Estimated by a model fitted to DFT

[surrogate r²SCAN+rVV10] RhSi(100) grown on Nb3S4(11-20): W_sep = 1.2 J/m2
[surrogate r²SCAN+rVV10] HfSi2(001) grown on ZrH2(101): W_sep = 2.22 J/m2
[surrogate r²SCAN+rVV10] Ti6Ge5(010) grown on RbTmO2(10-14) (remark: this method failed a lab check: work of separation): W_sep = 1.42 J/m2
[surrogate r²SCAN+rVV10] VTc(110) grown on RuAl(100): W_sep = 5.69 J/m2